Properties predicted by machine learning for materials that may not exist.

| Formula | Functional | Remark | εs |
|---|---|---|---|
| amorphous 49.6Al2O3–24.3Ta2O5–26.1SiO2 (mol%) | ML-r2SCAN | a learned potential made the glass | 9.6 |
| amorphous 34.2Bi2O3–53.7TiO2–12.1HfO2 (mol%) | ML-r2SCAN | a learned potential made the glass | 28.7 |
| amorphous Ta86Co14 oxide | ML-r2SCAN | a learned potential made the glass | 18.6 |
| amorphous 46Al2O3–35GeO2–19SrO (mol%) | ML-r2SCAN | a learned potential made the glass | 9.0 |
| amorphous 95.8SiO2–1.6Ga2O3–1.6P2O5–1La2O3 (mol%) | ML-r2SCAN | a learned potential made the glass | 4.13 |
| amorphous Si94Al6 oxynitride with 33% N | ML-r2SCAN | a learned potential made the glass | 5.46 |
| a-H33N29Fe38 (2.031 g/cm3) | ML-r2SCAN | a learned potential made the glass | 11.8 |
| a-Ge26Ta49S25 | ML-r2SCAN | a learned potential made the glass | 18.6 |
| amorphous Sb26In10Se43Te21 | ML-r2SCAN | a learned potential made the glass | 31.8 |
| a-Si65N24H11 (2.243 g/cm3) | ML-r2SCAN | a learned potential made the glass | 12.3 |
| a-Si0.64Al0.27B0.09O0.817N0.669 | ML-r2SCAN | a learned potential made the glass | 6.87 |
| amorphous Si36In33Sn31 oxide | ML-r2SCAN | a learned potential made the glass | 10.6 |